Task: estimate the ML-DFT-r2SCAN result for ZrNi₂Ir (I-4m2, No. 119).
Answer: imaginary part of the interband dielectric function at 3 eV 21.9

Q: What does ML-DFT-r2SCAN give for Er₄SnC₂Bi (P-6m2, No. 187)?
A: The imaginary part of the interband dielectric function at 3 eV is 8.3.

Task: estimate the ML-DFT-r2SCAN result for HfWMg₄ (F-43m, No. 216).
Answer: imaginary part of the interband dielectric function at 3 eV 15.9

Q: What does ML-DFT-r2SCAN give for Sc₅Ta₅NiIrRh₃ (Pnnm, No. 58)?
A: The imaginary part of the interband dielectric function at 3 eV is 15.4.

Q: What does ML-DFT-r2SCAN give for Pd6AuSb (Pm-3)?
A: The imaginary part of the interband dielectric function at 3 eV is 11.3.

Task: estimate the ML-DFT-r2SCAN result for SrNi₅Zn₇ (Imm2, No. 44).
Answer: imaginary part of the interband dielectric function at 3 eV 12.4

Task: estimate the ML-DFT-r2SCAN result for V₃Ni₆B₁₀Mo₁₅ (R3, No. 146).
Answer: imaginary part of the interband dielectric function at 3 eV 21.4

Task: estimate the ML-DFT-r2SCAN result for V5Cr4Co (P4/mmm).
Answer: imaginary part of the interband dielectric function at 3 eV 31.8

Q: What does ML-DFT-r2SCAN give for YPd₇ (Fm-3m, No. 225)?
A: The imaginary part of the interband dielectric function at 3 eV is 11.6.

Q: What does ML-DFT-r2SCAN give for Cu₅SiAg₃Au₃ (Immm, No. 71)?
A: The imaginary part of the interband dielectric function at 3 eV is 8.1.

Task: estimate the ML-DFT-r2SCAN result for LaAl2 (Fd-3m).
Answer: imaginary part of the interband dielectric function at 3 eV 14.7

Task: estimate the ML-DFT-r2SCAN result for Ba₃Ca₂Cu₂Si₅Rh₇ (P-4m2, No. 115).
Answer: imaginary part of the interband dielectric function at 3 eV 10.4

Q: What does ML-DFT-r2SCAN give for La2Mo2Zn (P4/mbm)?
A: The imaginary part of the interband dielectric function at 3 eV is 17.5.

Q: What does ML-DFT-r2SCAN give for CaRh₂Pd₃ (Cmcm, No. 63)?
A: The imaginary part of the interband dielectric function at 3 eV is 11.5.

Task: estimate the ML-DFT-r2SCAN result for MgMn3Nb3Zn (P4/mmm).
Answer: imaginary part of the interband dielectric function at 3 eV 19.5

Q: What does ML-DFT-r2SCAN give for La₂Au₄Zn₅ (Fmmm, No. 69)?
A: The imaginary part of the interband dielectric function at 3 eV is 10.3.